* amorphous Ge–As–Te–Se (14 at.% Ge, 16 at.% As, 17 at.% Te and 53 at.% Se): an ML model of a learned potential density 4.38 g/cm³
* Cs12Ir3MoF28 (Immm): ML-DFT-r2SCAN shear modulus 8.4 GPa
* Tl3Ge (P-4m2), (101) face: ML-r²SCAN+rVV10 work function 3.72 eV
* ScAl15Te2Au4S24 (P4/n): ML-DFT-HSE06 electronic permittivity 5.18
* Ir3Re on amorphous HfO2 with 7 O/nm² between them: ML-DFT-r2SCAN (remark: a learned potential made the glass) unrelaxed work of separation 2.14 J/m²
* CdPd2Te6 (Pbca): ML-DFT-r2SCAN energy of formation -0.30 eV per atom
* InGaAs2(110) covered by Mg2Au: ML-r²SCAN with HSE06 band edges (remark: this method failed a lab check) electron barrier -0.07 eV
* Sc2Zn10CuPd7 (P-31m): ML-DFT-r2SCAN plasma energy in r2SCAN 4.64 eV
* β-Ga2O3(001) covered by LaC2: ML-r²SCAN with HSE06 band edges (remark: this method failed a lab check) electron barrier -0.04 eV
* RbTmS2 (R-3m), (10-14) face, from the bulk band edges: ML-DFT-HSE06 (remark: 4f levels left out) ionization potential 5.15 eV
* NbIr2Pd (Fm-3m): ML-DFT-r2SCAN plasma frequency 4.75 eV
* tetragonal ZrH2(101) contact to rhombohedral TlBiS2(0001), fit 2: ML-r²SCAN+rVV10 with HSE06 band edges (remark: this method failed a lab check) electron barrier -0.48 eV
* amorphous As–S (22 at.% As and 78 at.% S): ML-r²SCAN+D3 (remark: a learned potential made the glass) formation energy 0.01 eV/atom
* Sc3BO6 (R-3): ML-DFT-r2SCAN mean lattice thermal conductivity with one isotope of each element at 300 K by the Boltzmann equation in r2SCAN 12.3 W/(m K)
* ScAlN2 (Pmc2_1), scandium diffusion via vacancies, ion charge: 3, path: the easiest: ML-r²SCAN on a learned potential's paths migration barrier 1.80 eV
* amorphous La46Al40Ge14 oxide: an ML model of a learned potential density 4.75 g/cm³